# Estimates from a network trained on simulations for materials that may not exist (not calculations)

compound	theory	remark	effective work function [eV]
a-HfO$_2$ covered by Ba$_3$V	ML-r²SCAN	a learned potential made the glass; this method failed a lab check	3.26
a-HfO$_2$ covered by AgCu, with 4.5 interfacial O atoms per nm²	ML-r²SCAN	a learned potential made the glass; this method failed a lab check	5.51
a-Al$_2$O$_3$ covered by Pt$_3$In, with 2 interfacial O atoms per nm²	ML-r²SCAN	a learned potential made the glass; this method failed a lab check	5.49
largely disordered AlBa on amorphous Al2O3	ML-r²SCAN	a learned potential made the glass; this method failed a lab check	3.14
a-SiO$_2$ covered by crystalline Nb$_3$Ru	ML-r²SCAN	a learned potential made the glass; this method failed a lab check	4.06
a-HfO$_2$ covered by Mg$_3$Zn	ML-r²SCAN	a learned potential made the glass; this method failed a lab check	3.27
a-ZrO$_2$ covered by Ta$_3$Sn	ML-r²SCAN	a learned potential made the glass; this method failed a lab check	4.11
largely disordered LaZr on amorphous ZrO2 with 2 O/nm² between them	ML-r²SCAN	a learned potential made the glass; this method failed a lab check	3.46